Estimates, from a fitted model

# ML-estimated elastic stiffness c_11 [gigapascals]; ML-estimated rigidity modulus [gigapascals]
Si2Ni2Ge3, 190 56
PrRh2S2C, 190 50
GdY2Sb3, 130 39.0
K2AgLuBr6, 36 8.3
Ba3FeSb2Se9, 53 14.2
Ti0.38Ni1.62, 280 84
K3H24RuS12Br6, 19 5.2
SrGdSi2Rh2, 150 39.6
Mo3Sb2.27Ga4.73, 220 76
YGa3, 120 36.7
Rh5Ge7, 240 65
Gd4Nb2Ge4O19, 210 57
Fe2.925Ca0.0162Ba0.0648Mn0.069Ga1.9Si3O12, 290 83
Ag0.92Cu0.08AlSe2, 78 18.1
C0.9975O0.0025, 1100 534
CeRuO4, 310 69
NbMoF, 320 83
Sc2Al4FeSi2, 210 72
Ba3CoIF7, 80 21.2
TeSe2, 28 14.0
AlOF, 270 108
Fe0.92In0.08PO4, 160 48.3
Mn3Al2C3O12, 260 65
EuIn5W, 110 37.8
Cd2PtS4, 90 24.6
NbPdW, 360 85
CsMgF3, 80 26.6
Rb5MnRe2Cl15, 27 8.8
Ni2GaBiO6, 280 73
CsRbCuPd2F8, 74 17.4
RbCsCl2, 37 8.5
ZnP3F17, 26 9.5